Estimates for ideal, clean interfaces

Q: What does ML-r²SCAN+rVV10 give for monoclinic Ba2TiO4(10-1)/cubic TaRuSb(110)?
A: The work per unit area to separate the interface into two free surfaces is 1.72 J/m².

Task: estimate the ML-r²SCAN+rVV10 result for cubic ScSe(100)/hexagonal MoP(0001).
Answer: work per unit area to separate the interface into two free surfaces 2.59 J/m²

Task: estimate the ML-r²SCAN+rVV10 result for Pnma Ir2Si(001) on I41md NbP(103).
Answer: work per unit area to separate the interface into two free surfaces 3.15 J/m²

Task: estimate the ML-r²SCAN+rVV10 result for hexagonal MoC(10-11)/GaSe(0001) [P6_3/mmc] (remark: this method failed a lab check: work of separation).
Answer: work per unit area to separate the interface into two free surfaces 0.8 J/m²

Q: What does ML-r²SCAN+rVV10 give for tetragonal Zr5Te4(100)/cubic LaRh2(110)?
A: The work per unit area to separate the interface into two free surfaces is 1.92 J/m².

Task: estimate the ML-r²SCAN+rVV10 result for tetragonal Sn(100)/hexagonal Sc5Ge3(10-10).
Answer: work per unit area to separate the interface into two free surfaces 2.12 J/m²

Q: What does ML-r²SCAN+rVV10 give for tetragonal SrNb4O6(001)/cubic V3Ge(100)?
A: The work per unit area to separate the interface into two free surfaces is 1.97 J/m².

Q: What does ML-r²SCAN+rVV10 give for cubic LaH2(111)/tetragonal TlInTe2(110) (remark: this method failed a lab check: work of separation)?
A: The work per unit area to separate the interface into two free surfaces is 1.55 J/m².

Q: What does ML-r²SCAN+rVV10 give for Pm-3m ZrIr3(111) on P41212 Ti5Si4(001)?
A: The work per unit area to separate the interface into two free surfaces is 4.36 J/m².

Task: estimate the ML-r²SCAN+rVV10 result for tetragonal CdSiAs2(110)/rhombohedral SrCN2(11-20).
Answer: work per unit area to separate the interface into two free surfaces 0.84 J/m²

Q: What does ML-r²SCAN+rVV10 give for orthorhombic YAlO3(100)/cubic ZnTe(110)?
A: The work per unit area to separate the interface into two free surfaces is 0.53 J/m².

Task: estimate the ML-r²SCAN+rVV10 result for cubic HfRu(110)/orthorhombic Zn2SnO4(001) [spinel (100)] (remark: this method failed a lab check: work of separation).
Answer: work per unit area to separate the interface into two free surfaces 2.69 J/m²

Task: estimate the ML-r²SCAN+rVV10 result for cubic KMgH3(110)/hexagonal CuScO2(10-10).
Answer: work per unit area to separate the interface into two free surfaces 1.02 J/m²

Task: estimate the ML-r²SCAN+rVV10 result for hexagonal Al5C3N(0001)/cubic LiF(100).
Answer: work per unit area to separate the interface into two free surfaces 0.59 J/m²

Task: estimate the ML-r²SCAN+rVV10 result for Rh(001) in contact with Ga2O3(0001) (corundum type) (remark: this method failed a lab check: a work of adhesion's change between two substrates).
Answer: reversible work per unit area to separate the interface into two free surfaces 1.54 J/m²

Q: What does ML-r²SCAN+rVV10 give for cubic V(110)/tetragonal CdGeAs2(101) (remark: this method failed a lab check: work of separation)?
A: The work per unit area to separate the interface into two free surfaces is 2.78 J/m².

Q: What does ML-r²SCAN+rVV10 give for Pm-3m TiTc(110) on P63/mmc Nb2AlC(0001)?
A: The work per unit area to separate the interface into two free surfaces is 5.38 J/m².

Task: estimate the ML-r²SCAN+rVV10 result for R-3m Y2C(0001) on Fm-3m PtIn2(110).
Answer: work per unit area to separate the interface into two free surfaces 2.52 J/m²

Task: estimate the ML-r²SCAN+rVV10 result for tetragonal Mo2B(101)/rhombohedral SrSn2As2(0001).
Answer: work per unit area to separate the interface into two free surfaces 1.95 J/m²

Task: estimate the ML-r²SCAN+rVV10 result for hexagonal Ti3Al(0001)/trigonal Ti2O(10-10).
Answer: work per unit area to separate the interface into two free surfaces 4.67 J/m²

Task: estimate the ML-r²SCAN+rVV10 result for hexagonal Ru(10-11)/cubic ScAl3(100).
Answer: work per unit area to separate the interface into two free surfaces 4.47 J/m²

Task: estimate the ML-r²SCAN+rVV10 result for cubic Ni3Si(110)/cubic Ir2P(111).
Answer: work per unit area to separate the interface into two free surfaces 4.75 J/m²

Q: What does ML-r²SCAN+rVV10 give for rhombohedral NaNO3(0001)/rhombohedral AlF3(10-11)?
A: The work per unit area to separate the interface into two free surfaces is 0.96 J/m².

Q: What does ML-r²SCAN+rVV10 give for cubic Nb3Te(100)/hexagonal LaZn5(10-10)?
A: The work per unit area to separate the interface into two free surfaces is 2.93 J/m².

Task: estimate the ML-r²SCAN+rVV10 result for tetragonal SrNb4O6(001)/tetragonal Cu2ZnGeTe4(001) (remark: this method failed a lab check: work of separation).
Answer: work per unit area to separate the interface into two free surfaces 1.46 J/m²

Q: What does ML-r²SCAN+rVV10 give for hexagonal ThIr5(10-10)/cubic Cu(100)?
A: The work per unit area to separate the interface into two free surfaces is 3.77 J/m².

Q: What does ML-r²SCAN+rVV10 give for Pb(111) on NaF(001) (rock salt structure) (remark: this method failed a lab check: a work of adhesion's change between two substrates)?
A: The reversible work per unit area to separate the interface into two free surfaces is 0.24 J/m².

Task: estimate the ML-r²SCAN+rVV10 result for cubic Mo3Ge(100)/orthorhombic AlGaN2(010) [wurtzite (10-10)] (remark: this method failed a lab check: work of separation).
Answer: work per unit area to separate the interface into two free surfaces 2.76 J/m²

Q: What does ML-r²SCAN+rVV10 give for tetragonal Nb3Si2(110)/cubic SrHg(110)?
A: The work per unit area to separate the interface into two free surfaces is 2.33 J/m².

Q: What does ML-r²SCAN+rVV10 give for cubic TiTc(100)/cubic BP(110) (remark: this method failed a lab check: work of separation)?
A: The work per unit area to separate the interface into two free surfaces is 4.26 J/m².

Q: What does ML-r²SCAN+rVV10 give for cubic ThP(100)/cubic RuAl(110)?
A: The work per unit area to separate the interface into two free surfaces is 2.89 J/m².

Task: estimate the ML-r²SCAN+rVV10 result for hexagonal Ta2AlC(0001)/cubic HoHg(110).
Answer: work per unit area to separate the interface into two free surfaces 3.3 J/m²